Estimates, from a fitted model

For each compound: ML-estimated enthalpy of formation [eV/at.]; ML-estimated volume per atom [Å³]
USnGeS3 is -1.00, 22.9
U2O3 is -3.39, 14.75
ThFe is -0.11, 21.6
Ce3Th3As7 is -1.55, 26.1
SrAcI5 is -1.86, 41.2
K2PoBr6 is -1.20, 35.0
protactinium(IV) iodide (PaI4) is -1.15, 40.0
YTh2 is -0.05, 33.1
Np2P4S15 is -0.70, 24.6
Np2Ga6Ge3P2S23 is -0.83, 23.7
U2.2Ti0.8O6 is -3.60, 13.13
PaI5 is -1.01, 43.4
ThV12 is -0.01, 15.34
ThSiSe is -1.36, 23.0
NdNpO4 is -3.66, 13.86
UWO6 is -2.66, 16.19
RbUN3 is -0.91, 17.64
ThZr3 (Pm-3m) is -0.07, 25.2
PuAu2NCl7 is -0.96, 26.5
Ca0.99Sr0.01PuO3 is -3.47, 14.32
UZnO4 is -2.77, 12.89